Estimates, from a fitted model

# ML-estimated thermal conductivity κ [W/m·K]; ML-estimated highest zone-centre phonon frequency [THz]; ML-estimated linear thermal expansion coefficient [ppm/K]
Ga4Sr3Na9K18Sb15 | 0.67 6.88 28.1
Ca3.57La0.43Bi3 | 0.93 5.85 16.9
FO | 2.27 39.7 40.8
La2Cu2AgTe2O3 | 1.51 13.8 14.6
Na1.85Cs0.15O2 | 2.00 23.6 30.0
Bi2CaTe4 | 1.04 4.58 16.1
FeSb4O7 | 2.09 21.4 11.3
IrBr1.8F1.2 | 2.73 12.9 19.4
Rb3VS3.9Se0.1 | 0.81 15.1 30.1
Ge0.91Sn0.09 | 7.0 8.68 6.6
Y2Si2Te7 (C2/m, monoclinic) | 1.16 13.7 12.2
SrFBaBiS3 | 0.78 10.4 17.7
NaYMo2O8 | 2.98 27.1 12.0
TiCoO | 6.9 14.9 10.4
FeTl7Li3Br13 | 0.393 6.99 30.2
Eu0.86Ba0.14O | 1.78 8.61 15.1
CaBa2P2 | 1.33 7.28 15.2
Co2Rb3Cl7 | 0.97 9.15 28.9
CuCaFe4As4 | 3.46 8.58 17.4
SrFZnBiO3 | 1.23 19.7 12.5
Sr0.92Ca0.08FPbBiS3 | 0.82 9.74 17.9
Nd2Si2S7 | 1.00 17.1 11.8
CdCaSrSb2 | 1.13 5.72 15.5
Sn2Al2O7 | 6.7 26.8 5.8